{"formula": "Sr₀.₅Pb₀.₅Hf₀.₂₅Ge₀.₇₅O₃/YAl₀.₇₅In₀.₂₅O₃ heterostructure, pseudomorphic on Sr₀.₅Pb₀.₅Hf₀.₂₅Ge₀.₇₅O₃(001)", "xc": "an ML model of a dielectric-dependent hybrid + spin-orbit coupling", "remark": "this method failed a lab check", "CBO (YAl₀.₇₅In₀.₂₅O₃ relative to Sr₀.₅Pb₀.₅Hf₀.₂₅Ge₀.₇₅O₃) [eV]": 2.49}
{"formula": "BaYHO₂", "sg": "P-1", "xc": "ML-DFT (r2SCAN)", "modulus of rigidity [GPa]": 40.4}
{"formula": "K₆Rb₂HfGeO₈", "sg": "Pc", "xc": "ML-DFT (r2SCAN)", "κL (avg., isotopically pure, 300 K, r2SCAN-BTE) [W/m-K]": 0.71}
{"formula": "silver zinc bismuth telluride AgZn₂BiTe₄", "sg": "I-42m", "case": "(102)-oriented surface", "xc": "ML-DFT (r2SCAN)", "surface energy σ [J/m2]": 0.22}
{"formula": "amorphous 93.6SiO₂·6.4In₂O₃", "xc": "ML-r²SCAN+rVV10", "remark": "a learned potential made the glass", "formation energy relative to the pure elements [eV per atom]": -2.81}
{"formula": "Pd-Pt-Al compound Pd₄Pt₄Al", "sg": "I4/mmm", "xc": "ML-DFT (r2SCAN)", "formation energy from the elements [eV per atom]": -0.33}
{"formula": "amorphous 39.7B₂O₃-41.3SiO₂-19P₂O₅ (mol%)", "xc": "ML-DFT (r2SCAN)", "remark": "a learned potential made the glass", "static relative permittivity εr": 3.95}
{"formula": "copper (001)/anti-anatase-type dimolybdenum nitride (101)", "xc": "ML-r²SCAN+rVV10", "remark": "this method failed a lab check", "reversible work per unit area to separate the interface into two free surfaces [J/m2]": 2.96}
{"formula": "InGaAs (In content 25%)/In₀.₀₆₂₅Al₀.₄₃₇₅Ga₀.₅Sb heterostructure, pseudomorphic on AlAs(001)", "xc": "ML-HSE06 + spin-orbit coupling", "remark": "this method failed a lab check", "VBO (In₀.₂₅Ga₀.₇₅As relative to In₀.₀₆₂₅Al₀.₄₃₇₅Ga₀.₅Sb) [eV]": -0.88}
{"formula": "amorphous Ge₈Si₁₉Sb₆Te₆₇", "xc": "ML-r²SCAN with HSE06's shift", "remark": "a learned potential made the glass; this method failed a lab check", "estimated Tauc gap energy ET [eV]": 0.87}
{"formula": "MgGa₂SiN₄", "sg": "Pmn2₁", "xc": "ML-hybrid DFT (HSE06)", "estimated bandgap [eV]": 4.43}
{"formula": "cadmium gallium sulfide CdGa₂S₄", "sg": "I-4", "case": "(103)-oriented surface", "xc": "ML-r²SCAN+rVV10", "surface energy σ [J/m2]": 0.76}